AcCsSe2(0001) surface (space group R-3m) by ML-r2SCAN+rVV10 -> E_vac − E_VBM 2.30 eV
Sr2SnO9As2 (space group C2/c) by ML-r2SCAN -> electron band mass 0.45 mₑ
MnSiP5 (space group P1), P on Mn's site, in the growth that favours it most by ML-r2SCAN+rVV10 with HSE06 band edges (remark: further charges may be stable) -> defect formation energy at mid-gap 1.58 eV
EuGeSi (space group Pnma) by ML-r2SCAN -> plasma frequency ωp 2.18 eV
Nb2P4O15 (space group P21), antisite phosphorus on the niobium sublattice, defect formation energy minimized over growth conditions by ML-r2SCAN with HSE06 band edges (remark: further charges may be stable) -> defect formation energy at mid-gap 0.47 eV
Zn6Au3Ba2 (space group P-62m) by ML-r2SCAN -> plasma frequency ωp 4.11 eV
amorphous As38Sb17In30S15 by ML-r2SCAN with HSE06's shift (remark: a learned potential made the glass; this method failed a lab check) -> estimated Tauc band gap 0.42 eV
La3CoAs3Sn2 (space group Amm2) by ML-r2SCAN -> estimated band gap Eg 0.00 eV
Co3B2 (space group R-3c) by ML-r2SCAN -> intrinsic resistivity at 300 K 29.5 uOhm cm
Co6Y12Sb(112) surface (space group P2) by ML-r2SCAN -> vacuum work function 3.01 eV
PaLi3Ge2Te6 (space group C2/m) by ML-r2SCAN -> effective mass (holes) 0.57 mₑ
amorphous Sb21Zn15Se32Te32 by ML-r2SCAN+rVV10 (remark: a learned potential made the glass) -> gravimetric density 5.39 g/cm³
technetium (space group Im-3m), single ruthenium impurity atom by ML-r2SCAN -> heat of solution ΔH_sol from the pure element -0.14 eV
C14H10N2OSe (space group P21) by ML-r2SCAN+rVV10 -> estimated band gap Eg 2.58 eV
InSiNO6 (space group P-31c), temperature: 300 by ML-r2SCAN -> κL (avg., isotopically pure, 300 K, r2SCAN-BTE) 15.5 W/(m·K)
Fm-3m Pd (110) grown on P63/mcm Y5Ge3 (0001), coincidence cell 2 by ML-r2SCAN+rVV10 (remark: this method failed a lab check) -> work of separation 4.71 J/m^2